Estimates for ideal, clean interfaces

a Pm$\bar{3}$m YZn(100)/P6$_{3}$/mmc BaAgSb(0001) junction was studied in ML-estimated r2SCAN+rVV10 (remark: this method failed a lab check: work of separation), where its work of separation equals 0.62 J/m².
Within ML-estimated r2SCAN+rVV10, a P$\bar{3}$m1 La$_{2}$O$_{3}$(01$\bar{1}$1)/R$\bar{3}$ ZnSnF$_{6}$(01$\bar{1}$2) junction is found to have a work of separation of 0.9 J/m².
Within ML-estimated r2SCAN+rVV10, Al(001) on NaTaO3(010) (orthorhombic perovskite structure) (remark: this method failed a lab check: a work of adhesion's change between two substrates) is found to have a work of separation of 0.62 J/m².
Within ML-estimated r2SCAN+rVV10, P-3m1 TiTe2(0001) on Cc Cu2SiS3(010) (remark: this method failed a lab check: work of separation) is found to have a work of separation of 0.21 J/m².
Pm-3m ZrIr3(100) on Pm-3m YZn(100) was studied in ML-estimated r2SCAN+rVV10, where its work of separation equals 4.76 J/m².
a Cmcm Ca$_{3}$VN$_{3}$(010)/Fm$\bar{3}$m Rb$_{2}$Se(111) junction was studied in ML-estimated r2SCAN+rVV10, where its work of separation equals 0.42 J/m².
Within ML-estimated r2SCAN+rVV10, a F$\bar{4}$3m GaP(110)/P4/nmm ThOS(001) junction is found to have a work of separation of 0.42 J/m².
Within ML-estimated r2SCAN+rVV10, a P6$_{3}$/mmc NiSb(0001)/P$\bar{3}$m1 La$_{2}$O$_{3}$(0001) junction (remark: this method failed a lab check: work of separation) is found to have a work of separation of 2.18 J/m².
an Imm2 Cu$_{2}$GeTe$_{3}$(121)/C2/c CaGa$_{4}$O$_{7}$(100) junction was studied in ML-estimated r2SCAN+rVV10 (remark: this method failed a lab check: work of separation), where its work of separation equals 0.97 J/m².
a P$\bar{3}$m1 La$_{2}$O$_{2}$S(0001)/P6$_{3}$mc PbI$_{2}$(0001) junction was studied in ML-estimated r2SCAN+rVV10, where its work of separation equals 0.21 J/m².
a P2$_{1}$/m PbTi$_{3}$O$_{7}$(100)/Fm$\bar{3}$m CaF$_{2}$(110) junction was studied in ML-estimated r2SCAN+rVV10, where its work of separation equals 1.06 J/m².
Within ML-estimated r2SCAN+rVV10, a R$\bar{3}$m HgIn(10$\bar{1}$4)/P4$_{2}$/mnm MoO$_{2}$(100) junction is found to have a work of separation of 0.78 J/m².
a Pmmn RuB$_{2}$(110)/Pa$\bar{3}$ CoS$_{2}$(100) junction was studied in ML-estimated r2SCAN+rVV10, where its work of separation equals 1.85 J/m².
Within ML-estimated r2SCAN+rVV10, the K(110)/HfSi(111) (FeB structure) interface (remark: this method has passed no lab check, and failed one on pairs that react) is found to have a work of separation of 0.89 J/m².
Within ML-estimated r2SCAN+rVV10, a Fm$\bar{3}$m Cu(111)/Fd$\bar{3}$m SrPd$_{2}$(111) junction is found to have a work of separation of 2.15 J/m².
Within ML-estimated r2SCAN+rVV10, a P$\bar{3}$1c Ti$_{3}$O(10$\bar{1}$0)/Fm$\bar{3}$m Co$_{2}$MnGe(111) junction is found to have a work of separation of 4.53 J/m².